Crystal, Space group, Case, Theory, Remark, Result
OsOI₂ homobilayer, -, -, ML-r²SCAN+rVV10, this method failed a lab check, work of separation 0.296 J m-2
MoB on ZnO(000-1), -, -, ML-DFT-r2SCAN, -, interfacial energy γ 1.21 J m-2
TiSnBiS, "P2/m, No. 10", -, ML-DFT-r2SCAN, -, incompressibility 45.5 GPa
junction between BaTi₀.₂₅Hf₀.₇₅O₃ and BaSnO₃ on a (001) CaTiO₃ substrate, -, -, an ML model of a dielectric-dependent hybrid + spin-orbit coupling, this method failed a lab check, band offset CBM(BaSnO₃) − CBM(BaHf₀.₇₅Ti₀.₂₅O₃) -1.07 eV
junction between β-Ga₀.₇₅Al₁.₂₅O₃ and β-Ga₁.₇₅In₀.₂₅O₃ on a (2̄01) β-Al₁.₂₅In₀.₂₅Ga₀.₅O₃ substrate, -, -, an ML model of a dielectric-dependent hybrid + spin-orbit coupling, this method failed a lab check, band offset VBM(β-Al₁.₂₅Ga₀.₇₅O₃) − VBM(β-In₀.₂₅Ga₁.₇₅O₃) -0.46 eV
hexagonal La(0001)/TlInSe₂(110), -, -, ML-r²SCAN+rVV10 with HSE06 band edges, this method failed a lab check, barrier height ΦBn -0.10 eV
ordered Si₁.₅Ge₁.₅O₄ (010), "Pbam, No. 55", from the bulk band edges, ML-DFT-HSE06, -, VBM depth below vacuum 6.06 eV
YZnAsO, "P4/nmm, No. 129", substitutional Zr impurity at the Y site, ML-DD-RSH-CAM, further charges may be stable, (+/0) charge transition level above the VBM 1.41 eV
junction between β-Al₂O₃ and β-In₀.₂₅Al₀.₇₅GaO₃ on a (001) β-Ga₂O₃ substrate, -, -, an ML model of a dielectric-dependent hybrid + spin-orbit coupling, this method failed a lab check, band offset VBM(β-Al₂O₃) − VBM(β-Al₀.₇₅In₀.₂₅GaO₃) -0.28 eV
In₂UN₄, "Fd3̄m, No. 227", -, ML-DFT-r2SCAN, -, formation energy from the elements -0.52 eV atom⁻¹
Be(0001) on Mo2C(111) (ζ-Fe2N structure), -, -, ML-r²SCAN+rVV10, this method failed a lab check, work of separation 3.19 J m-2
Hf₅Ga₂Sn₃ (011̄5), "R3̄m, No. 166", -, ML-r²SCAN+rVV10, -, surface energy γ 1.59 J m-2